Formula, Space group, Method, Real part of the complex refractive index at 589 nm
CoPtGa2O6, "P-31m, trigonal", ML-r2SCAN+U shifted to the HSE06 gap, 2.32
C13H13CuKN2O3Se, "P-1, triclinic", ML-r2SCAN+rVV10 shifted to the HSE06 gap, 1.86